crystal, symmetry, functional, remark, highest optical phonon frequency at Γ [1/cm]
Be2SeO, "P42mc, No. 105", ML-r²SCAN, without LO-TO splitting, 861
AgAuV2S4, "P-3m1, No. 164", ML-r²SCAN, without LO-TO splitting, 461
CaMnN2, "I-42d, No. 122", ML-r²SCAN, without LO-TO splitting, 718
KScP4O12, "R3, No. 146", ML-r2SCAN+U, without LO-TO splitting, 1314
SrDy2SO3, "C2, No. 5", ML-r²SCAN, without LO-TO splitting, 547
Zr4InAl, "C2/m, No. 12", ML-r²SCAN, without LO-TO splitting, 267
CoGaTi4S8, F-43m, ML-r²SCAN, without LO-TO splitting, 392
PbSb2S4, "Pnma, No. 62", ML-r2SCAN+rVV10, without LO-TO splitting, 327
Y3Mg6Sc4WN13, "P63/mmc, No. 194", ML-HSE06, without LO-TO splitting, 817
Li4OsH6, "R-3c, No. 167", ML-r²SCAN, without LO-TO splitting, 1882
Ca4Ga2Te2S5, "P4/mbm, No. 127", ML-r2SCAN+rVV10, without LO-TO splitting, 398
KBrO3, "R3m, No. 160", ML-r²SCAN, without LO-TO splitting, 810
Sr3SbP, "Pnma, No. 62", ML-r2SCAN+rVV10, without LO-TO splitting, 273
Cs2Sn(PO4)2, "P-3, No. 147", ML-HSE06+D3, without LO-TO splitting, 1204
C10H8I2N2O2Pb, "C2/c, No. 15", ML-r2SCAN+rVV10, without LO-TO splitting, 3467
Na2LiCl3O12, "P21/c, No. 14", ML-r²SCAN, without LO-TO splitting, 1203
BaAlNbO5, "C2/c, No. 15", ML-r²SCAN, without LO-TO splitting, 899
Zr2GeC, P63/mmc, ML-r²SCAN, without LO-TO splitting, 573
FrSnBrCl4, Pnma, ML-HSEsol, without LO-TO splitting, 338
Co4Ta2O9, "P-3c1, No. 165", ML-r2SCAN+U, without LO-TO splitting, 790
MnCuO4·H2O, "C2/c, No. 15", ML-r2SCAN+U, without LO-TO splitting, 3376
AuVSe2, "P1, No. 1", ML-r²SCAN, without LO-TO splitting, 319
CaBiZnVO6, Ama2, ML-HSE06, without LO-TO splitting, 928
Fe2Pt2O7, "Fd-3m, No. 227", ML-r2SCAN+U, without LO-TO splitting, 748